Ba in Pt at 850 K was studied in ML-DFT (r2SCAN), where its ΔG<sub>seg</sub> (bulk → GB) equals -1.9 eV.

Within ML-DFT (r2SCAN), Cd in Ni at 450 K is found to have a ΔG<sub>seg</sub> (bulk → GB) of -0.7 eV.

Tc in Cu at 650 K was studied in ML-DFT (r2SCAN), where its ΔG<sub>seg</sub> (bulk → GB) equals -0.3 eV.

Within ML-DFT (r2SCAN), In solute in Co at 500 K is found to have a ΔG<sub>seg</sub> (bulk → GB) of -0.7 eV.